| compound | space group | functional | interband imaginary permittivity ε″ at 2 eV |
|---|---|---|---|
| Sc2ZnIn2 | Amm2 | ML-DFT (r2SCAN) | 16.5 |